Estimated by a model fitted to DFT

ML-predicted r2SCAN+rVV10 gives Cu$_{3}$PSe$_{4}$(010) grown on Sb$_{2}$Te$_{2}$Se(0001) a work of separation (WoS) of 0.27 J/m2.

ML-predicted r2SCAN+rVV10 predicts that ZrRu(100) grown on LaZn$_{5}$(0001) has a work of separation (WoS) of 3.76 J/m2.

ML-predicted r2SCAN+rVV10 predicts that ScPd$_{3}$(110) grown on KBr(110) (remark: this method failed a lab check: work of separation) has a work of separation (WoS) of 0.68 J/m2.

ML-predicted r2SCAN+rVV10 gives CaWO$_{4}$(112) covered by Pb(111) (remark: this method failed a lab check: a work of adhesion's change between two substrates) an interfacial cleavage energy of 0.4 J/m2.

ML-predicted r2SCAN+rVV10 gives ThP(100) grown on Rh(111) a work of separation (WoS) of 3.61 J/m2.

ML-predicted r2SCAN+rVV10 gives I41md NbAs(001) on P213 OsSi(110) (remark: this method failed a lab check: work of separation) a work of separation (WoS) of 4.61 J/m2.

ML-predicted r2SCAN+rVV10 gives TiAl(101) grown on MoSi$_{2}$(101) a work of separation (WoS) of 3.4 J/m2.

ML-predicted r2SCAN+rVV10 gives Mo$_{2}$N(001) covered by Ir(001) (remark: this method has passed no lab check, and failed one on pairs that react) an interfacial cleavage energy of 4.57 J/m2.

ML-predicted r2SCAN+rVV10 gives ZrSiO$_{4}$(100) covered by CuZn(110) (remark: this method failed a lab check: a work of adhesion's change between two substrates) an interfacial cleavage energy of 0.76 J/m2.

ML-predicted r2SCAN+rVV10 gives AlInN$_{2}$(010) [wurtzite (10-10)] grown on Cu$_{2}$MgSiSe$_{4}$(110) a work of separation (WoS) of 1 J/m2.

ML-predicted r2SCAN+rVV10 predicts that AuZn(111) grown on Li$_{2}$O(111) (remark: this method failed a lab check: work of separation) has a work of separation (WoS) of 0.78 J/m2.

ML-predicted r2SCAN+rVV10 predicts that YP(100) grown on BaPd(010) has a work of separation (WoS) of 0.76 J/m2.

ML-predicted r2SCAN+rVV10 gives TiN(100) grown on SrSn(010) a work of separation (WoS) of 0.72 J/m2.

ML-predicted r2SCAN+rVV10 gives CoSn(10$\bar{1}$0) grown on K$_{2}$PdCl$_{4}$(001) (remark: this method failed a lab check: work of separation) a work of separation (WoS) of 0.32 J/m2.

ML-predicted r2SCAN+rVV10 gives PtSb(10$\bar{1}$1) grown on TaAs$_{2}$(20$\bar{1}$) a work of separation (WoS) of 1.78 J/m2.

ML-predicted r2SCAN+rVV10 predicts that BaNbO$_{3}$(100) grown on Ti$_{2}$GaN(0001) has a work of separation (WoS) of 2.84 J/m2.